* non-crystalline B0.43Pb0.41Si0.16O1.38: ML-r2SCAN+rVV10 (remark: a learned potential made the glass) elastic modulus 36.9 GPa
* Cu3Au (111) on top of Ta2O5 (100): ML-r2SCAN+rVV10 (remark: this method failed a lab check) reversible work per unit area to separate the interface into two free surfaces 0.77 J m-2
* caesium hexafluorobromate in R-3, (11-20) slab, from the bulk band edges: ML-DFT-r2SCAN E_vac − E_VBM 8.18 eV
* Al4C2SeS in I-4, Ni on Al's site, in the growth that favours it most: ML-r2SCAN with HSE06 band edges (remark: further charges may be stable) defect formation energy at mid-gap 3.33 eV
* Li3Y2Ag3Pt2O8 in Imma: ML-DFT-r2SCAN estimated VBM–CBM gap 1.16 eV
* amorphous Y0.9Be0.1O1.45/1L-WSe2 stack: ML-r2SCAN with hybrid band edges (remark: a learned potential made the glass; this method failed a lab check) conduction band offset (CBO, the insulator relative to the semiconductor) 2.80 eV
* GeNbO4 in Pna21: ML-DFT-HSE06 ε∞ 5.02
* ilmenite-type CaSnO3 (01-12) on orthorhombic As2SO6 (001): ML-r2SCAN+rVV10 with HSE06 band edges valence-band offset (film minus the substrate) -0.25 eV
* amorphous Mg48Si29Ta14Al9 oxide: ML-DFT-r2SCAN (remark: a learned potential made the glass) formation energy per atom (ΔEf) -2.95 eV per atom
* Hg0.125Zn0.875Se0.625Te0.375–MgS0.25Se0.75 heterointerface, coherently strained to (001)-oriented InP: ML-HSE06 with spin–orbit coupling (remark: this method failed a lab check) conduction-band offset (second layer minus the first layer) 0.63 eV
* MgAu/ZnO (0001) Schottky junction: ML-r2SCAN with HSE06 band edges (remark: this method failed a lab check) n-SBH -0.36 eV
* cubic Cu3TaSe4 (110) on hexagonal BaAgP (10-10): ML-r2SCAN+rVV10 with HSE06 band edges valence-band offset (film minus the substrate) -1.37 eV
* non-crystalline Si0.68Ca0.11B0.11Ge0.1O1.84: ML-r2SCAN+rVV10 (remark: a learned potential made the glass) formation energy per atom (E_form) -2.83 eV per atom
* amorphous Ge43In12Se45: ML-DFT-r2SCAN (remark: a learned potential made the glass) εs 24.5
* Dy2GaP in P21/c: ML-DFT-r2SCAN formation enthalpy -1.26 eV per atom
* amorphous SiO2/HfO2 with a mixed-oxide dipole layer (75% Nd, 25% C): ML-DFT-r2SCAN (remark: a learned potential made the glass; this method failed a lab check; the HfO2 is largely crystalline) change in threshold voltage -0.532 V
* SrCa2Ga in I4/mmm: ML-DFT-r2SCAN bulk modulus B0 22.4 GPa
* cubic SrO (100)/cubic YPd3 (110) junction: ML-r2SCAN+rVV10 (remark: this method failed a lab check) work per unit area to separate the interface into two free surfaces 1.51 J m-2
* zinc thiogallate in Pba2: ML-DFT-r2SCAN r2SCAN-BTE orientationally averaged lattice thermal conductivity at 300 K in the isotopically pure limit 12.5 W/m·K
* orthorhombic Rb2S3 (110) on cubic LiBr (100): ML-r2SCAN+rVV10 with HSE06 band edges valence-band offset (film minus the substrate) 2.25 eV
* β-In0.25Ga1.75O3–β-Al1.5Ga0.5O3 heterointerface, coherently strained to (010)-oriented β-AlGaO3: an ML model of a dielectric-dependent hybrid with spin–orbit coupling (remark: this method failed a lab check) conduction-band offset (second layer minus the first layer) 1.86 eV
* non-crystalline Si0.3B0.27H0.25W0.18 (ρ = 1.911 g/cm³): ML-r2SCAN+rVV10 (remark: a learned potential made the glass) formation energy per atom (E_form) 0.16 eV per atom
* BeZnTe2 in P3m1: ML-r2SCAN and r2SCAN+rVV10 total (electronic + ionic) dielectric constant 9.3
* CaNbVCdO7 in P1: ML-r2SCAN+rVV10 mh* 3.9 m₀